README: all listed values are machine-learned estimates of what the stated method would give and should not be cited as calculations or measurements. Some random noise has been added.

For a complex of a Na-for-Ge substitution and a Na-for-Si substitution in zinc-blende Si0.5Ge0.5 (an ordered alloy), we find the ML-estimated HSE06 hybrid DFT binding energy (positive if they attract) (between neutral defects) to be 2.50 eV.
In the ML-estimated HSE06 hybrid DFT description of the Ca_Ge–Cd_Ge pair in α-Ge, the binding energy (positive if they attract) (between neutral defects) is 1.2 eV.
With ML-estimated HSE06 hybrid DFT, the binding energy E_b (neutral defects, isolated defects minus complex) for Be on Si's site next to Li on Ge's site in zinc-blende SiGe (F-43m, an ordered alloy) is 1.2 eV.
The table lists the ML-estimated HSE06 hybrid DFT trap binding energy (last interstitial only, all species neutral, positive if trapped) for the Fe interstitial trapped by the dopant-decorated vacancy Sb4V in Ge as 2.25 eV.
This section concerns the Ag_Ge–F_i complex in α-germanium, whose binding energy (positive = bound) for neutral defects in ML-estimated HSE06 hybrid DFT is about 0.69 eV.
Q: What is the ML-estimated HSE06 hybrid DFT binding energy (positive if they attract) (between neutral defects) for S<sub>Ge</sub>-Mo<sub>Ge</sub> in diamond-cubic Ge? A: about 2.2 eV.
For a system consisting of the Ni<sub>Si</sub>–Pd<sub>i</sub> center in zinc blende Si<sub>0.5</sub>Ge<sub>0.5</sub> (ordered mixed crystal), the ML-estimated HSE06 hybrid DFT pairing energy (neutral defects, positive means attraction) is 1.63 eV.
Evaluating the stepwise interstitial binding energy for the defect in diamond cubic Si made by adding an extra S atom between lattice sites to the Sb3V complex (remark: all defects neutral) with ML-estimated HSE06 hybrid DFT gives about 2.1 eV.
Next is a vacancy decorated with two N and one Se on adjacent substitutional sites in diamond-cubic Ge (remark: all defects neutral), where ML-estimated HSE06 hybrid DFT puts the total vacancy-dopant binding energy at 5.82 eV.
Within the ML-estimated HSE06 hybrid DFT approximation, the binding energy for neutral defects (isolated defects minus complex) for a nearest-neighbor Cl(Si)–Mo(i) pair in silicon-I takes the value 1.97 eV.
In the ML-estimated HSE06 hybrid DFT description of a Sr–Sc defect pair (Sr_Ge–Sc_Si) in zinc blende SiGe (an ordered alloy), the binding energy (neutral pair from neutral constituents, positive means attraction) is 2.9 eV.
The value we adopt for the ML-estimated HSE06 hybrid DFT binding energy (neutral defects, positive means attraction) of interstitial Ru paired with a Bi-for-Si substitution in zinc-blende Si$_{0.5}$Ge$_{0.5}$ (an ordered alloy) is 0.06 eV.
The predicted E$_b$ (positive means attraction) for neutral pair from neutral constituents for a defect pair of selenium replacing germanium and a vanadium interstitial in zinc-blende SiGe (F$\bar{4}$3m, no. 216, ordered alloy phase), using ML-estimated HSE06 hybrid DFT, is about 1.3 eV.
The short answer is that the ML-estimated HSE06 hybrid DFT attachment energy (one extra neutral interstitial joining a neutral cluster, positive if bound) for a vacancy whose nearest neighbours include two Zn in germanium (Ge) after capturing a single vanadium interstitial is about 2.08 eV.
When the Co_i–Al_Si pair in zinc-blende SiGe (atomically ordered alloy) is treated with ML-estimated HSE06 hybrid DFT, the binding energy (neutral defects, energy cost of separating the pair) is 1.34 eV.
For the association energy (neutral pair from neutral constituents, isolated defects minus complex) for Be on Si's site next to interstitial Hf in zinc-blende SiGe (F-43m, an ordered alloy), the ML-estimated HSE06 hybrid DFT value is 2.4 eV.
If you need the binding energy (neutral pair from neutral constituents, energy cost of separating the pair) for the (B(i)–Cd(Ge)) defect complex in zinc-blende Si0.5Ge0.5 (an ordered alloy), ML-estimated HSE06 hybrid DFT gives 2.25 eV.
The ML-estimated HSE06 hybrid DFT complex binding energy (neutral pair from neutral constituents, energy cost of separating the pair) for the (Li_{i} + Ti_{i}) complex in α-Ge is 0.7 eV.
